# Approximate values from a learned model (not calculations)

Formula; Symmetry; Theory; ΔEf [eV/atom]
PdTi₃₉N₄₀; Cm; ML-r2SCAN; -1.9
NaZnGa₂P₃; Pnc2; ML-r2SCAN; -0.5